Estimates for ideal, clean interfaces

film of hexagonal Mg (10-10) on tetragonal Sn (110) / estimated r2SCAN+rVV10 / separation work 1.3 J/m²